Surrogate-model predictions

2H-WS2 (P63/mmc), interstitial F next to interstitial H by ML-predicted HSE → binding energy (neutral pair from neutral constituents, positive means attraction) 2.1 eV